Machine-learning estimates:

When Bi$_9$LuAl$_4$S$_{21}$ (R3, #146) is calculated with ML-r²SCAN, the bulk modulus K is 41.4 GPa.

We ran ML-r²SCAN with HSE06 band edges on a La$_2$Ni$_3$/c-BN (110) Schottky contact (remark: this method failed a lab check) and found that its n-SBH is 2.29 eV.

When CoNi$_3$O$_4$ (Cmmm, #65) is calculated with ML-r²SCAN+U and HSE06, the electronic part of the relative permittivity (ε$_{el}$) is 5.07.

When the (011) surface of Hf12FeSi23 (P1) is calculated with ML-r²SCAN, the surface energy γ is 1.66 J/m².

We ran ML-GW (G0W0@r²SCAN) on K$_2$ReF$_6$ (P-3m1, #164) and found that its predicted energy gap is 6.15 eV.

We ran ML-r²SCAN with HSE06 band edges on an YB$_2$/AlGaN$_2$ (000-1) Schottky contact (remark: this method failed a lab check) and found that its n-SBH is 0.47 eV.

We ran ML-r²SCAN on a dilute Rh impurity in Ir (Fm-3m, #225) and found that its solution energy E$_{sol}$ (elemental solute reference) is -0.09 eV.

We ran ML-r²SCAN on amorphous Bi59Al41 oxide (remark: a learned potential made the glass) and found that its static dielectric constant is 18.5.

We ran ML-r²SCAN+rVV10 on the (0001) face of Sc$_3$Ir$_2$Ga$_3$ (P-62m, #189) and found that its surface energy γ is 1.71 J/m².

When the (510) face of K$_3$GaN$_2$ (C222$_1$, #20) is calculated with ML-r²SCAN, the ionization energy is 1.66 eV.

We ran ML-r²SCAN+rVV10 on bilayer SnTe (remark: this method failed a lab check) and found that its work of separation W$_{sep}$ is 0.387 J/m².

When a Li (110) [Im-3m]/Li$_3$Sb (110) [Fm-3m] Schottky contact, fit 2 is calculated with ML-r²SCAN+rVV10 with HSE06 band edges (remark: this method failed a lab check), the n-SBH is 0.20 eV.

When the (10-1) face of CaCdHf$_2$O$_6$ (C2/m, #12) is calculated with ML-r²SCAN+U, the ionization energy is 6.36 eV.

When ZrO$_2$ covered by HfBe is calculated with ML-r²SCAN (remark: a learned potential made the glass; this method failed a lab check), the metal gate effective work function is 3.73 eV.

We ran ML-r²SCAN on Sb$_3$Al$_5$O$_{12}$ (Pm, #6) (temperature: 300) and found that its average lattice thermal conductivity κ$_L$ at 300 K without isotope scattering (Boltzmann transport equation, r2SCAN) is 6.4 W/(m·K).

We ran ML-r²SCAN+rVV10 on the (101) face of Dy$_2$AsSe (Pmmn, #59) and found that its WF is 3.05 eV.